Estimated by a model fitted to DFT

GaN, complex of a missing N atom and a Hf-on-Ga substitution | ML-predicted HSE06 | binding energy E$_{b}$ (energy released on pairing) for ($\mathrm{Hf_{Ga}}$–$\mathrm{v_{N}}$)$^{•}$ formed from $\mathrm{Hf_{Ga}}^{•}$ + $\mathrm{v_{N}}^{×}$ 0.38 eV
m-ZrO$_{2}$, complex of an interstitial Fe atom and a F-on-O substitution | ML-predicted HSE06 | binding energy E$_{b}$ (energy released on pairing) for ($\mathrm{F_{O}}$–$\mathrm{Fe_{i}}$)$^{•}$ formed from $\mathrm{F_{O}}^{•}$ + $\mathrm{Fe_{i}}^{×}$ 0.14 eV
InGaZnO$_{4}$ (space group P2/m), complex of a Be-on-In substitution and a B-on-Ga substitution, an ordered alloy | estimated HSE06 | binding energy E$_{b}$ (energy released on pairing) for ($\mathrm{B_{Ga}}$–$\mathrm{Be_{In}}$)′ formed from $\mathrm{B_{Ga}}^{×}$ + $\mathrm{Be_{In}}$′ 0.03 eV
2H-WSe$_{2}$, complex of a Ti-on-W substitution and a P-on-Se substitution | ML-predicted HSE06 | binding energy E$_{b}$ (energy released on pairing) for ($\mathrm{P_{Se}}$–$\mathrm{Ti_{W}}$)′ formed from $\mathrm{P_{Se}}$′ + $\mathrm{Ti_{W}}^{×}$ 0.06 eV
monoclinic Ga$_{2}$O$_{3}$, complex of an interstitial vanadium atom and an interstitial K atom | ML-HSE06 | binding energy E$_{b}$ (energy released on pairing) for ($\mathrm{K_{i}}$–$\mathrm{vanadium_{i}}$)$^{••}$ formed from $\mathrm{K_{i}}^{•}$ + $\mathrm{vanadium_{i}}^{•}$ -0.16 eV
m-HfO$_{2}$, complex of a Nb-on-Hf substitution and an As-on-O substitution | ML-HSE06 | binding energy E$_{b}$ (energy released on pairing) for ($\mathrm{As_{O}}$–$\mathrm{Nb_{Hf}}$)$^{••••}$ formed from $\mathrm{As_{O}}^{•••}$ + $\mathrm{Nb_{Hf}}^{•}$ -0.16 eV
4H-SiC (space group P6$_{3}$mc), complex of a Ru-on-C substitution and an In-on-C substitution | ML-HSE06 | binding energy E$_{b}$ (energy released on pairing) for ($\mathrm{In_{C}}$–$\mathrm{Ru_{C}}$)$^{••••}$ formed from $\mathrm{In_{C}}^{•}$ + $\mathrm{Ru_{C}}^{•••}$ 0.28 eV
anatase (TiO$_{2}$), complex of a P-on-O substitution and a Hf-on-Ti substitution | ML-predicted HSE06 | binding energy E$_{b}$ (energy released on pairing) for ($\mathrm{Hf_{Ti}}$–$\mathrm{P_{O}}$)$^{•••••}$ formed from $\mathrm{Hf_{Ti}}^{×}$ + $\mathrm{P_{O}}^{•••••}$ -0.05 eV